Predictions of a model fitted to DFT for real and hypothetical materials:

Task: estimate the ML-r²SCAN result for a-ZnO-In2O3-GeO2 (molar ratio 74.4:11.1:14.4) (remark: a learned potential made the glass).
Answer: static dielectric constant 12.9

Q: What does ML-r²SCAN give for a-B0.51Al0.49O1.02N0.32 (remark: a learned potential made the glass)?
A: The static dielectric constant is 6.63.

Task: estimate the ML-r²SCAN result for a-ZnO-GeO2-SiO2 (molar ratio 88:6:6) (remark: a learned potential made the glass).
Answer: static dielectric constant 11.5

Task: estimate the ML-r²SCAN result for a-Hf0.75Al0.15Sc0.1O0.75N0.75 (remark: a learned potential made the glass).
Answer: static dielectric constant 22.7

Task: estimate the ML-r²SCAN result for a-TiO2-Bi2O3-WO3-Al2O3 (molar ratio 65.8:19.9:9.9:4.3) (remark: a learned potential made the glass).
Answer: static dielectric constant 27.2

Task: estimate the ML-r²SCAN result for amorphous Hf87Al13 oxynitride with 44% N (remark: a learned potential made the glass).
Answer: static dielectric constant 22.7

Q: What does ML-r²SCAN give for a-Se72Sb20Sn8 (remark: a learned potential made the glass)?
A: The static dielectric constant is 19.2.

Task: estimate the ML-r²SCAN result for a-La2O3-BaO-Nb2O5 (molar ratio 34.1:45:20.9) (remark: a learned potential made the glass).
Answer: static dielectric constant 19.6